Estimated by a model fitted to DFT

Q: What does ML-predicted r2SCAN+rVV10 give for a film of monoclinic TaSb2(20-1) on body-centered tetragonal In(001)?
A: The work of separation (WoS) is 1.22 J/m2.

Task: estimate the ML-predicted r2SCAN+rVV10 result for P4/nmm InBi(001) on I4/mcm W5Si3(100).
Answer: work of separation (WoS) 1.57 J/m2

Task: estimate the ML-predicted r2SCAN+rVV10 result for a film of hexagonal LaCu2(0001) on orthorhombic Sb2S3(100) (remark: this method failed a lab check: work of separation).
Answer: work of separation (WoS) 2.49 J/m2

Q: What does ML-predicted r2SCAN+rVV10 give for a film of hexagonal Re(10-11) on cubic LaTe(100)?
A: The work of separation (WoS) is 2.11 J/m2.